silver bismuth tetraiodide (AgBiI₄) (P4₁22), interstitial hydrogen atom | an ML model of the study of a defect (r2SCAN+rVV10, against HSE06's band edges) (remark: further charges may be stable) | defect's formation energy in mid-gap, under the growth that favours it 1.84 eV